Machine-learning estimates, not calculations

* CdTe (F-43m), P migration by the interstitial mechanism, zinc-blende, charge +1: estimated r2SCAN migration barrier 0.58 eV
* Sc2O3 (Ia-3), F migration by the vacancy mechanism, bixbyite, on O's site, paired with a vacancy of O, charge +1: ML-HSE06 migration barrier 2.35 eV
* hexagonal boron nitride, interstitial palladium diffusion, 2+ charge state: ML-estimated r2SCAN migration barrier 0.55 eV
* polar orthorhombic hafnium(IV) oxide, interstitial silicon diffusion, 2+ charge state: ML-estimated HSE06 migration barrier 1.83 eV
* corundum aluminum(III) oxide, migration of the Mn(Al)–V(Al) pair, 1- charge state: surrogate HSE06 migration barrier 2.78 eV
* 4H-carborundum, migration of the Mo(Si)–V(Si) pair, neutral charge state: estimated HSE06 migration barrier 6.04 eV
* zinc-blende boron monoarsenide, interstitial antimony diffusion, 1- charge state: ML-r2SCAN migration barrier 1.65 eV
* rutile germanium(IV) oxide, interstitial palladium diffusion, 1+ charge state: ML-HSE06 migration barrier 0.43 eV
* β-trisilicon tetranitride, interstitial titanium diffusion, 4+ charge state: estimated r2SCAN migration barrier 0.58 eV
* wurtzite beryllium monoxide, migration of the W(Be)–V(Be) pair, 2- charge state: ML-estimated r2SCAN migration barrier 2.58 eV
* zinc-blende ZnTe, interstitial bromine diffusion, 1+ charge state: estimated r2SCAN migration barrier 0.59 eV
* zircon-type ZrSiO4, interstitial palladium diffusion, 2+ charge state: estimated r2SCAN migration barrier 0.78 eV
* zinc-blende gallium(III) antimonide, interstitial sulfur diffusion, neutral charge state: surrogate HSE06 migration barrier 0.94 eV
* ordered crystalline indium gallium zinc oxide, interstitial silicon diffusion, 2+ charge state: ML-estimated r2SCAN migration barrier 1.37 eV
* C (Fd-3m), Cr migration by the vacancy mechanism, diamond-cubic, on C's site, paired with a vacancy of C, charge 0: ML-r2SCAN migration barrier 8.27 eV
* hexagonal lanthanum sesquioxide, migration of the P(La)–V(La) pair, 1- charge state: estimated r2SCAN migration barrier 2.36 eV
* wurtzite zinc monoxide, interstitial hydrogen diffusion, 1- charge state: ML-r2SCAN migration barrier 1.03 eV
* C54 titanium disilicide, migration of the As(Ti)–V(Ti) pair: surrogate r2SCAN migration barrier 3.77 eV
* GaAs (F-43m), Hf migration by the interstitial mechanism, zinc-blende, charge 0: estimated r2SCAN migration barrier 1.71 eV
* garnet Y3Al5O12, interstitial nitrogen diffusion, 1+ charge state: estimated r2SCAN migration barrier 1.22 eV
* TiO2 (I41/amd), Mn migration by the vacancy mechanism, anatase, on Ti's site, paired with a vacancy of Ti, charge -4: estimated r2SCAN migration barrier 2.28 eV
* orthorhombic yttrium(III) fluoride, interstitial arsenic diffusion, 1- charge state: ML-r2SCAN migration barrier 0.63 eV
* rock-salt magnesium monoxide, interstitial chlorine diffusion, 3+ charge state: estimated r2SCAN migration barrier 1.54 eV
* HfSiO4 (I41/amd), Fe migration by the interstitial mechanism, zircon-type, charge +1: ML-r2SCAN migration barrier 0.49 eV
* GaP (F-43m), Ca migration by the interstitial mechanism, zinc-blende, charge +2: ML-predicted r2SCAN migration barrier 1.47 eV
* ordered ferroelectric Hf0.5Zr0.5O2, interstitial iron diffusion, 2+ charge state: surrogate r2SCAN migration barrier 2.32 eV
* zinc-blende ZnS, interstitial yttrium diffusion, 3+ charge state: ML-predicted r2SCAN migration barrier 1.3 eV
* bcc columbium, migration of the Al(Nb)–V(Nb) pair: ML-r2SCAN migration barrier 1 eV
* zinc-blende indium monophosphide, interstitial zirconium diffusion, neutral charge state: ML-estimated r2SCAN migration barrier 1.27 eV
* rock-salt zirconium(III) nitride, migration of the Ga(N)–V(N) pair: surrogate r2SCAN migration barrier 3.9 eV
* zinc-blende ZnSe, migration of the F(Se)–V(Se) pair, 1+ charge state: estimated HSE06 migration barrier 2.33 eV
* fluorite-type calcium difluoride, interstitial iodine diffusion, 1+ charge state: surrogate r2SCAN migration barrier 1.14 eV